Rough figures, taken from calculations and perturbed at random

crystal; space group; system; method; remark; result
zinc blende BN; -; Mg atom occupying a B lattice site next to a B-site vacancy; approximate DFT-HSE06; "Mg_B–v_B(+1) can rearrange into a lower defect; the host may rearrange around Mg_B–v_B(+1); Mg_B–v_B(0) can rearrange into a lower defect; Mg_B–v_B can rearrange into a lower defect"; transition level above valence band (+1/0) 0.12 eV
rhombohedral perovskite LaAlO3; -; La-site vacancy next to an O-site vacancy; approximate DFT-HSE06; -; binding energy (positive if they attract) (v_La(-2) + v_O(+2) → v_La–v_O(0)) 0.4 eV
rutile TiO2; P4_2/mnm, No. 136; migration of the Br interstitial, singly negative; approximate DFT-r2SCAN; "In r2SCAN another form that isn't compact lies up to 0.2 eV below the one that the barrier counts from; The lowest form's or the saddle's largest moves, in the smaller cell and then in HSE06, add up to over 0.8 Å, so HSE06's value is less sure"; migration barrier (in all three dimensions) 1.63 eV
zinc blende SiGe; F-43m, No. 216; F at an interstitial site next to O at an interstitial site, an ordered alloy; approximate DFT-HSE06; F_i can rearrange into a lower defect; binding energy (positive if they attract) (between neutral defects) 1.37 eV